ML estimates for possibly hypothetical materials (not first-principles results):

With ML-r²SCAN+rVV10 with HSE06 band edges, we obtain for Li_Zn in ordered Hg0.5Zn0.5Se in Pna21 (defect formation energy minimized over growth conditions) (remark: further charges may be stable) a formation energy with Fermi level in mid gap of 0.2 eV.

With ML-HSEsol, we obtain for Ca2SnSiAs4 in I-4 a predicted band gap of 1.7 eV.

With ML-r²SCAN+rVV10, we obtain for the (103) facet of Ni3Ag12Se4S2 in P42/mmc a surface energy of 0.7 J/m².

With ML-r2SCAN, we obtain for LaCuSnS3 in Pnma (remark: without LO-TO splitting) a top optical phonon of 300 cm⁻¹.